Machine-learning estimates, not calculations

{"formula": "film of trigonal ZrS2(0001) on cubic RbHgF3(100)", "xc": "ML-predicted r2SCAN+rVV10", "work of separation per unit area [J/m2]": 0.41}
{"formula": "film of hexagonal NiAs(10-11) on cubic RbBr(100)", "xc": "ML-predicted r2SCAN+rVV10", "remark": "this method failed a lab check: work of separation", "work of separation per unit area [J/m2]": 0.47}
{"formula": "Ta2C(0001) with a Rh(001) overlayer", "xc": "ML-predicted r2SCAN+rVV10", "remark": "this method has passed no lab check, and failed one on pairs that react", "interface separation energy [J/m2]": 6.83}
{"formula": "film of α-Ga(100) on tetragonal MoSi2(001)", "xc": "ML-predicted r2SCAN+rVV10", "work of separation per unit area [J/m2]": 1.78}
{"formula": "Pm-3m SrMg(100) on R-3m Ba3V2O8(0001)", "xc": "ML-predicted r2SCAN+rVV10", "remark": "this method failed a lab check: work of separation", "work of separation per unit area [J/m2]": 0.83}
{"formula": "film of tetragonal Bi2OS2(001) on defect chalcopyrite ZnIn2Se4(100)", "xc": "ML-predicted r2SCAN+rVV10", "work of separation per unit area [J/m2]": 0.25}
{"formula": "P63mc AlN(10-10) on Pm-3m Sr3BiN(110)", "xc": "ML-predicted r2SCAN+rVV10", "work of separation per unit area [J/m2]": 1.3}
{"formula": "TiB(210) with a Zn(0001) overlayer", "xc": "ML-predicted r2SCAN+rVV10", "remark": "this method has passed no lab check, and failed one on pairs that react", "interface separation energy [J/m2]": 2.64}
{"formula": "MoN(10−10) with a Pt(001) overlayer", "xc": "ML-predicted r2SCAN+rVV10", "remark": "this method has passed no lab check, and failed one on pairs that react", "interface separation energy [J/m2]": 3.39}
{"formula": "P63/mmc Na3Sb(10-10) on 6H SiC(0001)B", "xc": "ML-predicted r2SCAN+rVV10", "work of separation per unit area [J/m2]": 1.47}
{"formula": "film of tetragonal TaO2(101) on orthorhombic Ru4Si3(010)", "xc": "ML-predicted r2SCAN+rVV10", "work of separation per unit area [J/m2]": 2.41}
{"formula": "film of monoclinic CuAl(001) on cubic GaSb(100)", "xc": "ML-predicted r2SCAN+rVV10", "remark": "this method failed a lab check: work of separation", "work of separation per unit area [J/m2]": 1.7}
{"formula": "film of bcc Cr(111) on trigonal Sb2Te(0001)", "xc": "ML-predicted r2SCAN+rVV10", "work of separation per unit area [J/m2]": 2.44}
{"formula": "film of hexagonal CaIn2P2(0001) on β-PbF2(111)", "xc": "ML-predicted r2SCAN+rVV10", "work of separation per unit area [J/m2]": 0.48}
{"formula": "LiGaO2(100) with a Bi(0001) overlayer", "xc": "ML-predicted r2SCAN+rVV10", "remark": "this method failed a lab check: a work of adhesion's change between two substrates", "interface separation energy [J/m2]": 0.62}
{"formula": "film of monoclinic HfO2(111) on tetragonal Pr2O2Te(101)", "xc": "ML-predicted r2SCAN+rVV10", "work of separation per unit area [J/m2]": 0.77}
{"formula": "I4/mmm In(101) on R-3m Sr2NI(0001)", "xc": "ML-predicted r2SCAN+rVV10", "remark": "this method failed a lab check: work of separation", "work of separation per unit area [J/m2]": 0.26}
{"formula": "film of hexagonal PtSn(10-10) on L10 MnPt(110)", "xc": "ML-predicted r2SCAN+rVV10", "work of separation per unit area [J/m2]": 2.38}
{"formula": "Pm-3m ScAl3(110) on Fm-3m SrSe(100)", "xc": "ML-predicted r2SCAN+rVV10", "remark": "this method failed a lab check: work of separation", "work of separation per unit area [J/m2]": 0.64}
{"formula": "film of rutile RuO2(101) on fcc Pt(111)", "xc": "ML-predicted r2SCAN+rVV10", "work of separation per unit area [J/m2]": 2.03}
{"formula": "film of orthorhombic Cu3Sn(021) on orthorhombic Bi2TeO6(110)", "xc": "ML-predicted r2SCAN+rVV10", "remark": "this method failed a lab check: work of separation", "work of separation per unit area [J/m2]": 1.49}
{"formula": "film of fluorite-type PtIn2(110) on FeB-type ZrGe(110)", "xc": "ML-predicted r2SCAN+rVV10", "work of separation per unit area [J/m2]": 1.91}
{"formula": "I-42d CuGaSe2(101) on P41212 TeO2(110)", "xc": "ML-predicted r2SCAN+rVV10", "work of separation per unit area [J/m2]": 0.7}
{"formula": "CaZrO3(001) with a Re(0001) overlayer", "xc": "ML-predicted r2SCAN+rVV10", "remark": "this method failed a lab check: a work of adhesion's change between two substrates", "interface separation energy [J/m2]": 1.61}
{"formula": "P6/mmm YSi2(11-20) on Pm-3n Mo3Ga(111)", "xc": "ML-predicted r2SCAN+rVV10", "work of separation per unit area [J/m2]": 3.72}
{"formula": "film of hcp Os(10-10) on TiSi2(021) [Cmcm]", "xc": "ML-predicted r2SCAN+rVV10", "work of separation per unit area [J/m2]": 4.5}
{"formula": "film of orthorhombic PtGe2(110) on orthorhombic Sc2Te3(001)", "xc": "ML-predicted r2SCAN+rVV10", "remark": "this method failed a lab check: work of separation", "work of separation per unit area [J/m2]": 0.64}
{"formula": "film of cubic LaPd3(111) on trigonal CaMg2N2(0001)", "xc": "ML-predicted r2SCAN+rVV10", "remark": "this method failed a lab check: work of separation", "work of separation per unit area [J/m2]": 1.49}
{"formula": "film of tetragonal Zr3Te(110) on L10 NbIr(100)", "xc": "ML-predicted r2SCAN+rVV10", "work of separation per unit area [J/m2]": 5.75}
{"formula": "film of tetragonal FePd(001) on cubic FeCo(110)", "xc": "ML-predicted r2SCAN+rVV10", "work of separation per unit area [J/m2]": 5.54}
{"formula": "film of cubic YZn(110) on tetragonal TaAs(103)", "xc": "ML-predicted r2SCAN+rVV10", "work of separation per unit area [J/m2]": 2.62}
{"formula": "film of cubic MgPd(111) on B20 PdGa(111)", "xc": "ML-predicted r2SCAN+rVV10", "work of separation per unit area [J/m2]": 2.92}